The following values are all machine-learning estimates of the named functional's results, rather than calculations or measurements. Some random noise has been added.

Question: For a complex of arsenic at the oxygen position and vanadium at the silicon position in sinoite (disilicon dinitride oxide), what is the E_bind (energy released on pairing) for neutral pair from neutral constituents in estimated HSE? Answer: about 4.1 eV.
This section concerns a copper–copper defect pair (Cu<sub>i</sub>–Cu<sub>i</sub>) in 2H-MoS<sub>2</sub> (P6<sub>3</sub>/mmc), whose association energy for neutral pair from neutral constituents (positive if bound) in estimated HSE is 0.4 eV.
At the estimated HSE level, the binding energy (positive means attraction) for neutral defects for the F_i–Sn_Si pair in 3C-carborundum (F-43m) is about 0.94 eV.
The estimated HSE data give the pairing energy for neutral pair from neutral constituents (> 0 is attractive) for a chromium interstitial defect complexed with niobium at the aluminum position in AlN as 1.3 eV.
With estimated HSE, the E_bind (neutral defects, > 0 is attractive) for the Bi_Zr-Znᵢ complex in monoclinic ordered Hf₀.₅Zr₀.₅O₂ (Pc, ordered alloy) is about 1.68 eV.
We consider the Ba_Al–Y_Al complex in theta-aluminum oxide, for which the estimated HSE binding energy for neutral defects (positive = bound) is 0.72 eV.
Estimated HSE pair binding energy (> 0 is attractive) for neutral pair from neutral constituents for P on Ce's site next to interstitial Na in ceria (CeO2) (Fm-3m): 1.6 eV.
The predicted binding energy (positive if they attract) (between neutral defects) for a Pd interstitial defect neighboring a Re-on-Ti substitution in rutile TiO2 (P42/mnm, no. 136), using estimated HSE, is 2.2 eV.
In the case of the titanium interstitial complexed with a tin monovacancy in tetragonal OSn, the binding energy of the complex (neutral pair from neutral constituents, energy released on pairing) from estimated HSE is about 2.8 eV.
The estimated HSE defect binding energy (pair and separate parts all uncharged, positive means bound) for 1L WSe2 containing an added ruthenium atom on top of the layer and an adsorbed gold atom as nearest neighbours is about 2.2 eV.
Turning to the P_S-v_W associate in tungstenite (S2W) (P63/mmc, hexagonal), the estimated HSE pairing energy for neutral pair from neutral constituents (positive means attraction) amounts to about 0.4 eV.
The estimated HSE functional places the binding energy (positive if they attract) (between neutral defects) for the manganese–chromium complex (Mn_La–Cr_i) in A-La2O3 at 3.69 eV.
Estimated binding energy of the complex (energy cost of separating the pair) for neutral pair from neutral constituents for a gold-on-magnesium substitution adjacent to an interstitial chromium atom (Au_Mg–Cr_i) in magnesium oxide (Fm-3m, #225) (estimated HSE): 6.29 eV.
Our estimated HSE estimate of the pairing energy (neutral defects, energy released on pairing) for a pair made of a Mg dopant on a Zn site and an O monovacancy in ZnO is 0.3 eV.
The value we adopt for the estimated HSE E<sub>b</sub> (neutral defects, > 0 is attractive) of a cobalt–sulfur defect pair (Co<sub>B</sub>–S<sub>N</sub>) in h-BN (P6<sub>3</sub>/mmc) is about 3.3 eV.
Within estimated HSE, the E_b (neutral defects, > 0 is attractive) for the (v_Ge + Ca_Ge) complex in α-quartz GeO2 comes to 3.45 eV.
